Note: every value here is a machine-learned estimate of the named method's result; none was calculated or measured. Some random noise has been added.

The entry for an extra Ta atom between lattice sites and an extra W atom between lattice sites in adjacent positions in the ZnSe (F-43m) lattice (remark: all defects neutral) records the surrogate HSE06 pair binding energy as 2.9 eV.
With exchange and correlation described by surrogate r2SCAN, the interface segregation energy (lowest-energy interface site minus semiconductor bulk site) for the Zr interstitial at the interface between Ni2P and Ge(111) (remark: an idealized interface) is -4.55 eV.
Estimated pairing energy (isolated neutral defects minus neutral pair, positive if bound) for the first-neighbour pair formed by Sn at a site normally held by Si and a single Co interstitial in Si (surrogate HSE06): about 0.5 eV.
For Pd(111) in contact with BaO-ended BaSnO3(001) (cubic perovskite structure) across an interface containing P at a dose of 9.8e14 cm^-2 (remark: not checked against measurements), surrogate r2SCAN gives the relaxed adhesion energy (work per area to split the interface, minimized over which surface keeps the impurity) as about 0.6 J/m².
Our surrogate HSE06 estimate of the pair binding energy (neutral charge states, negative if unbound) for the Ta_Ga substitutional defect and a single C atom replacing N in adjacent positions in the wurtzite GaN lattice is 3.32 eV.
Applied to substitutional C on the Ge site where ScCu2Ga (relaxed from COD 1524876) meets Ge(001) (remark: an idealized interface), surrogate r2SCAN gives the interface segregation energy (lowest-energy interface site minus semiconductor bulk site) as -1.65 eV.
Based on surrogate HSE06, the pair binding energy for one N atom in place of a host Ge atom and Ru on the Ge sublattice on neighbouring sites in Ge (remark: all defects neutral) is estimated at 1.6 eV.
